Estimates, from a fitted model

Each compound, then its ML-estimated coefficient of thermal conductivity [W/(m K)]
SnS1.9Se0.1: 3.21
KMn2Ge2: 3.22
Zr0.93Ti0.07CoSb: 12.9
TiGeTe3: 1.26
Na0.98Rb0.02Bi: 26.9
Co0.96Ni0.04P2: 19.5
Zn2Ga2I6NCl: 0.80
BeAl1.977Ru0.023O4: 27.7
Rb3Bi2I6Cl3: 0.236
Hg3Si2Te6: 0.64
V6CoSe2: 6.7
K2WS4: 1.31
CaSe3: 1.30
GeAsTe3: 0.82
CsSNO3F4: 0.76
BaSnS3: 1.02
LiErS2: 3.01
Li3RuH24O12Br6: 1.54
Ti6Ni3SbPO19: 2.16
Ga2Si2O7: 7.9
CeOI0.9Cl0.1: 2.11
Sr0.71Cd0.29F2: 2.19
CeS3: 2.04
Al0.91Sc0.09N: 12.1
MgGeP2 (magnesium germanium diphosphide): 21.5
Al1.4Sb0.6Ru: 13.9
LuBi0.01Ge1.99: 16.5
Sc0.39Al0.61N: 11.0
LuCdCo4: 18.0
Sm6FeTe1.96S0.04: 1.08
RbMgCoF6: 2.08
KEuGeSe4: 0.96